Task: estimate the ML-r²SCAN+rVV10 result for ML ZrNCl supported on RhTe2.
Answer: unrelaxed work of adhesion 0.2 J m⁻²